Output of a DFT surrogate for possibly hypothetical materials.

ML-DFT-r2SCAN predicts that Ag2CdSiO4 (space group I-4) has a single-crystal elastic constant C66 of 23.0 GPa. ML-r²SCAN+U gives Cr2Ta4O13 (space group P21/c) a single-crystal elastic constant C66 of 111.3 GPa. ML-DFT-r2SCAN predicts that AlCo₂Pd (space group Pmma) has a single-crystal elastic constant C66 of 111.0 GPa. ML-DFT-r2SCAN gives SrCuO2(O2) (space group P-1) a single-crystal elastic constant C66 of 25.8 GPa. ML-DFT-r2SCAN predicts that Al₃Ni₂ (space group I4/mmm) has a single-crystal elastic constant C66 of 110.9 GPa. ML-DFT-r2SCAN gives FeGePd₁₀SiTc (space group P4/mmm) a single-crystal elastic constant C66 of 90.2 GPa. ML-r²SCAN+rVV10 predicts that Mg2GaBi (space group P21/m) has a single-crystal elastic constant C66 of 22.0 GPa. ML-DFT-r2SCAN gives MgNbZr (space group I4mm) a single-crystal elastic constant C66 of 34.7 GPa. ML-DFT-r2SCAN predicts that Mo2MnZn (space group Ama2) has a single-crystal elastic constant C66 of 83.9 GPa. ML-DFT-r2SCAN gives As₂C₂LaScY₃ (space group C2/m) a single-crystal elastic constant C66 of 60.0 GPa. ML-DFT-r2SCAN predicts that La₂PtSn₄ (space group Amm2) has a single-crystal elastic constant C66 of 41.4 GPa. ML-DFT-r2SCAN gives LaPd₄Rh₅ (space group P4/mmm) a single-crystal elastic constant C66 of 64.2 GPa.